Estimated by a model fitted to DFT

{"compound": "P6/mmm SrAg5(10-10) on Pnma Co2Si(101)", "method": "ML-estimated r²SCAN+rVV10", "W_sep [J m-2]": 2.36}